These calculated values have been blurred a little, so none is exact

alpha-SnO, nearest-neighbor pair of nitrogen at an oxygen site and substitutional fluorine on the oxygen sublattice | approximate HSE06 | binding energy, neutral complex from neutral partners: 1.07 eV
α-Al2O3, C_O-Hf_Al complex | approximate HSE06 | CBM-referenced depth of ε(+2/+1): 5.96 eV
Si, Ti atom at an interstitial site in the +1 charge state, diamond-cubic, unpaired electrons: 3 | approximate HSE06 | diffusion barrier (in all three dimensions): 2.11 eV
bixbyite In2O3, W_In-Zr_In pair | approximate HSE06 | binding energy, neutral complex from neutral partners: -0.41 eV